Estimated by a model fitted to DFT

{"formula": "monoclinic HfO2", "sg": "P21/c", "case": "Li on the Hf sublattice paired with one Ni atom in an interstitial position at nearest-neighbour distance", "xc": "surrogate HSE06", "remark": "shallow levels aren't counted", "transition level for +2/+1 relative to the VBM [eV]": 0.93}